Throughout this document, values are a machine-learned model's estimates of what the named functional would produce, not calculations or measurements. Some random noise has been added.

We consider the HfN/Si(001) heterointerface hosting one N atom in place of a host Si atom (remark: an idealized interface), for which the estimated r2SCAN energy of segregation (dopant at the optimal interface site minus dopant in the semiconductor) is about -1.9 eV.
The table lists the estimated r2SCAN bulk-to-interface transfer energy (dopant energy at the best interface site minus that in the semiconductor) for the S_i defect at the interface that SiGe(110) forms with Tl (remark: an idealized interface) as -3.20 eV.
For B substituting for Si at the plane of contact between Zr5Ge3 and Si(110) (remark: an idealized interface), the estimated r2SCAN segregation energy per atom (most stable interface position minus a position inside the semiconductor) is -1.9 eV.
The segregation energy (negative when the best interface site is more stable than a site inside the semiconductor) that estimated r2SCAN assigns to the Zr5Pb3 (relaxed from COD 1522609)/Si(001) heterointerface hosting interstitial Sc (remark: an idealized interface) is -1.95 eV.
Turning to Nb3Rh (relaxed from COD 1538197) on SiGe(110) with one Be atom in place of a host Si atom at the interface (remark: an idealized interface), the estimated r2SCAN interfacial dopant segregation energy amounts to -1.0 eV.
When one Hf atom in an interstitial position in the interfacial region of Ni2Ge/Ge(001) (remark: an idealized interface) is treated with estimated r2SCAN, the best-site segregation energy is about -3.0 eV.
The value we adopt for the estimated r2SCAN bulk-to-interface transfer energy (dopant energy at the best interface site minus that in the semiconductor) of the Na_i defect at the junction of amorphous Y0.8Al0.2O1.5 and Si(001) (remark: an idealized interface; a learned potential made the glass) is -2.5 eV.
This section concerns an interface between amorphous In0.8Nb0.2O1.7 and Si(001) containing an extra N atom between lattice sites (remark: an idealized interface; a learned potential made the glass), whose bulk-to-interface segregation energy in estimated r2SCAN is about -2.0 eV.
